crystal & method & remark & estimated Tauc gap [eV] \\
\hline
non-crystalline Si₀.₅₃P₀.₂₆Ta₀.₂₁O₂.₂₃₅ & ML-r²SCAN with HSE06's shift & a learned potential made the glass; this method failed a lab check & 5.23 \\
amorphous Si42Sb34Al20Ga4 oxide & ML-r²SCAN with HSE06's shift & a learned potential made the glass; this method failed a lab check & 4.10 \\
amorphous Zr67Si33 oxynitride with 60% N & ML-r²SCAN with HSE06's shift & a learned potential made the glass; this method failed a lab check & 3.21 \\
amorphous Ti62Ni38 oxide & ML-r²SCAN with HSE06's shift & a learned potential made the glass; this method failed a lab check & 3.92 \\